Learned estimates of DFT results for known or invented materials.

ML-r²SCAN predicts that Zr4MnRh3 (P4/mmm) has an electronic density of states at the Fermi level N(EF) of 0.8 per eV per atom.